Surrogate-model predictions

According to ML-predicted r2SCAN+rVV10, BaO2 (110) [I4/mmm] with a Ni2Si (100) [Pnma] overlayer (remark: this method failed a lab check: work of separation) has a work of separation of 1.23 J m⁻². According to ML-predicted r2SCAN+rVV10, Na (110) bonded to tungsten carbide-type MoC (10−10) (remark: this method has passed no lab check, and failed one on pairs that react) has a work of separation of 1.78 J m⁻².